Estimated by a model fitted to DFT

Crystal & Method & Remark & Work of separation (WoS) [J/m²] \\
\hline
Hf$_3$Si$_2$ (100)/MgAu (110) interface & surrogate r2SCAN+rVV10 & - & 2.4 \\
Im-3m W(110) on R-3m Bi2GeTe4(0001) & surrogate r2SCAN+rVV10 & this method failed a lab check: work of separation & 1.9 \\
K$_2$O (110)/RbAu (110) interface & surrogate r2SCAN+rVV10 & - & 0.46 \\
RuO$_2$ (100)/PtS$_2$ (0001) interface & surrogate r2SCAN+rVV10 & this method failed a lab check: work of separation & 0.39 \\
TlBr (110)/GdScO$_3$ (001) interface & surrogate r2SCAN+rVV10 & - & 0.96 \\
NbIr (100)/SrSnO$_3$ (001) interface & surrogate r2SCAN+rVV10 & this method failed a lab check: work of separation & 3.47 \\
hexagonal C (0001)/ThNi$_2$ (10$\bar{1}$0) interface & surrogate r2SCAN+rVV10 & - & 1.08 \\
Ca$_3$WO$_6$ (10$\bar{1}$)/ZnGa$_2$O$_4$ (110) interface & surrogate r2SCAN+rVV10 & - & 2.42 \\
Li$_2$ZrF$_6$ (10$\bar{1}$0)/KErTe$_2$ (10$\bar{1}$4) interface & surrogate r2SCAN+rVV10 & - & 0.51 \\
Fm-3m LaS(100) on P63mc CdS(10-10) & surrogate r2SCAN+rVV10 & this method failed a lab check: work of separation & 0.97 \\
CaAg (001)/PrMg$_2$ (100) interface & surrogate r2SCAN+rVV10 & - & 1.52 \\
Co$_2$MnGa (111)/Ru$_5$Si$_3$ (010) interface & surrogate r2SCAN+rVV10 & - & 4.85 \\
KZnF$_3$ (100)/SrCN$_2$ (01$\bar{1}$2) interface & surrogate r2SCAN+rVV10 & - & 1.15 \\
Nb (100)/VB (010) interface & surrogate r2SCAN+rVV10 & - & 5.02 \\
Cs (110)/AgCuS (100) interface & surrogate r2SCAN+rVV10 & this method failed a lab check: work of separation & 1.15 \\
F-43m TiPtGe(100) on F-43m CdS(100) & surrogate r2SCAN+rVV10 & - & 1.93 \\
AlInAs$_2$ (100) [zincblende (110)]/BaSnO$_3$ (100) interface & surrogate r2SCAN+rVV10 & - & 1.69 \\
Co$_2$Si (001)/Th (110) interface & surrogate r2SCAN+rVV10 & - & 3.8 \\
NbIr (100)/hexagonal BN (0001) interface & surrogate r2SCAN+rVV10 & this method failed a lab check: work of separation & 0.89 \\
Mo$_2$N (101)/BaAu$_2$P$_4$ (001) interface & surrogate r2SCAN+rVV10 & this method failed a lab check: work of separation & 3.69 \\
NiSb (0001)/Ho$_2$O$_2$Se (0001) interface & surrogate r2SCAN+rVV10 & this method failed a lab check: work of separation & 2.2 \\
RuAl (110)/V$_2$B$_3$ (010) interface & surrogate r2SCAN+rVV10 & - & 4.91 \\
Cu$_2$SiSe$_3$ (010)/SiGe (110) interface & surrogate r2SCAN+rVV10 & - & 1.94 \\
TiW (111) [bcc (111)]/Mo (100) interface & surrogate r2SCAN+rVV10 & - & 5.39 \\
Y$_2$C$_3$ (100)/Ta (100) interface & surrogate r2SCAN+rVV10 & - & 2.96 \\
K$_2$SnCl$_6$ (100)/Zr$_3$GeO$_8$ (001) interface & surrogate r2SCAN+rVV10 & - & 0.31 \\
Pm-3m SrTl(110) on P63/mmc NiSb(0001) & surrogate r2SCAN+rVV10 & - & 2.2 \\
LaPt$_2$ (111)/SrSb$_2$O$_6$ (11$\bar{2}$0) interface & surrogate r2SCAN+rVV10 & this method failed a lab check: work of separation & 3.45 \\
monoclinic Ga$_2$O$_3$ (100)/FeAs$_2$ (101) interface & surrogate r2SCAN+rVV10 & - & 0.81 \\
Ni$_2$Si (001)/Tc (10$\bar{1}$1) interface & surrogate r2SCAN+rVV10 & - & 5 \\
ScTaO$_4$ (010)/Ba$_2$ZrS$_4$ (001) interface & surrogate r2SCAN+rVV10 & - & 1.2 \\
Pnma TiB(001) on R-3m RbLuSe2(10-14) & surrogate r2SCAN+rVV10 & this method failed a lab check: work of separation & 1.19 \\